1. a-Bi–Ta–Pb–O (14.1 at.% Bi, 12.6 at.% Ta, 10.4 at.% Pb and 63 at.% O): ML-r2SCAN+rVV10 (remark: a learned potential made the glass) mass density ρm 8.3 g/cm³
2. a-Al–Ba–Si–La–O (14.2 at.% Al, 11.3 at.% Ba, 8.9 at.% Si, 6.1 at.% La and 59.5 at.% O): ML-r2SCAN+rVV10 (remark: a learned potential made the glass) mass density ρm 4.3 g/cm³
3. a-Zr–Sr–Si–Sn–O (13.5 at.% Zr, 12.4 at.% Sr, 7.9 at.% Si, 3.7 at.% Sn and 62.5 at.% O): ML-r2SCAN+rVV10 (remark: a learned potential made the glass) mass density ρm 4.6 g/cm³
4. amorphous Te63Ti37 oxide: ML-r2SCAN+rVV10 (remark: a learned potential made the glass) mass density ρm 5.0 g/cm³
5. WFe metallic glass (atomic ratio W:Fe = 85:15): ML-DFT-r2SCAN (remark: a learned potential made the glass) mass density ρm 16.6 g/cm³
6. amorphous La32Hf29Sr20Ta19 oxide: ML-r2SCAN+rVV10 (remark: a learned potential made the glass) mass density ρm 7.1 g/cm³
7. amorphous Sb51Ge20Te29: ML-r2SCAN+rVV10 (remark: a learned potential made the glass) mass density ρm 5.9 g/cm³
8. a-B–Al–O–N (28.3 at.% B, 13.9 at.% Al, 46.8 at.% O and 11 at.% N): ML-r2SCAN+rVV10 (remark: a learned potential made the glass) mass density ρm 2.3 g/cm³
9. a-W–Si–P–O (17.2 at.% W, 4.8 at.% Si, 4.8 at.% P and 73.2 at.% O): ML-r2SCAN+rVV10 (remark: a learned potential made the glass) mass density ρm 4.5 g/cm³
10. a-Si–Hf–Ta–O (15.4 at.% Si, 13.7 at.% Hf, 3.6 at.% Ta and 67.3 at.% O): ML-r2SCAN+rVV10 (remark: a learned potential made the glass) mass density ρm 5.6 g/cm³
11. a-Hf–Al–Ti–Si–O (17.7 at.% Hf, 12.8 at.% Al, 2.8 at.% Ti, 2.1 at.% Si and 64.5 at.% O): ML-r2SCAN+rVV10 (remark: a learned potential made the glass) mass density ρm 6.7 g/cm³
12. a-Si–Mg–O–N (32.7 at.% Si, 3.6 at.% Mg, 52.8 at.% O and 10.8 at.% N): ML-r2SCAN+rVV10 (remark: a learned potential made the glass) mass density ρm 2.5 g/cm³
13. a-La–Al–Y–B–O (15.6 at.% La, 15.2 at.% Al, 5.6 at.% Y, 3.6 at.% B and 60 at.% O): ML-r2SCAN+rVV10 (remark: a learned potential made the glass) mass density ρm 4.8 g/cm³
14. a-Hf–Zr–Si–O (18 at.% Hf, 10.3 at.% Zr, 5 at.% Si and 66.7 at.% O): ML-r2SCAN+rVV10 (remark: a learned potential made the glass) mass density ρm 7.2 g/cm³
15. CoSbBP metallic glass (atomic ratio Co:Sb:B:P = 76:4:9:11): ML-DFT-r2SCAN (remark: a learned potential made the glass) mass density ρm 8.2 g/cm³
16. a-W–Zn–O (19.7 at.% W, 10.6 at.% Zn and 69.7 at.% O): ML-r2SCAN+rVV10 (remark: a learned potential made the glass) mass density ρm 5.7 g/cm³
17. amorphous Hf70Ge30 oxide: ML-r2SCAN+rVV10 (remark: a learned potential made the glass) mass density ρm 7.9 g/cm³
18. a-Si–Ti–Al–O (25.7 at.% Si, 5.4 at.% Ti, 2.7 at.% Al and 66.2 at.% O): ML-r2SCAN+rVV10 (remark: a learned potential made the glass) mass density ρm 2.4 g/cm³
19. a-In–Hf–Si–Ga–O (32.4 at.% In, 3.1 at.% Hf, 1.9 at.% Si, 1.6 at.% Ga and 61 at.% O): ML-r2SCAN+rVV10 (remark: a learned potential made the glass) mass density ρm 6.9 g/cm³
20. a-W–Al–O (18.3 at.% W, 10.7 at.% Al and 71 at.% O): ML-r2SCAN+rVV10 (remark: a learned potential made the glass) mass density ρm 4.9 g/cm³
21. FeOsBC metallic glass (atomic ratio Fe:Os:B:C = 74:9:12:5): ML-DFT-r2SCAN (remark: a learned potential made the glass) mass density ρm 8.8 g/cm³
22. a-Ba–Ga–O–N (22.7 at.% Ba, 22.7 at.% Ga, 50.2 at.% O and 4.4 at.% N): ML-r2SCAN+rVV10 (remark: a learned potential made the glass) mass density ρm 5.3 g/cm³
23. amorphous Sb43Ge30S27: ML-r2SCAN+rVV10 (remark: a learned potential made the glass) mass density ρm 5.0 g/cm³
24. a-Al–Si–Hf–O–N (29.7 at.% Al, 10.3 at.% Si, 3 at.% Hf, 28.5 at.% O and 28.5 at.% N): ML-r2SCAN+rVV10 (remark: a learned potential made the glass) mass density ρm 3.7 g/cm³